Machine-learning estimates:

Calculations on amorphous Hf51Al27Nb15Pb7 oxide with ML-r2SCAN+rVV10 (remark: a learned potential made the glass) yield an elastic modulus (E) of 126 GPa.
Calculations on amorphous Sb5Te46S49 with ML-r2SCAN+rVV10 (remark: a learned potential made the glass) yield a density of 4.34 g/cm3.
With ML-r2SCAN+U and HSE06, we obtain for Pb2(CO3)Br2 (P4/mbm) a high-frequency dielectric constant of 4.48.
With ML-r2SCAN+rVV10, we obtain for tetragonal dititanium nitride (210)/orthorhombic titanium monosilicide (001), coincidence cell 2 (remark: this method failed a lab check) an interface separation energy of 3.33 J/m².
Calculations on a (20-1)-oriented Sc<sub>2</sub>CuMn<sub>2</sub>S<sub>8</sub> surface (#12) with ML-r2SCAN meta-GGA yield a specific surface energy of 0.32 J/m².
With ML-r2SCAN meta-GGA, we obtain for Re<sub>3</sub>Ta<sub>15</sub>Si<sub>4</sub>P<sub>2</sub> (#146) a plasma frequency ω<sub>p</sub> of 2.08 eV.
Calculations on high-temperature barium metasilicate (001)/chalcopyrite CuBS<sub>2</sub>(103), coincidence cell 4 with ML-r2SCAN+rVV10 (remark: this method failed a lab check) yield an interface separation energy of 0.68 J/m².
Calculations on the (0001) surface of BaPb2Sb2 (R-3m) with ML-r2SCAN+rVV10 yield a specific surface energy of 0.31 J/m².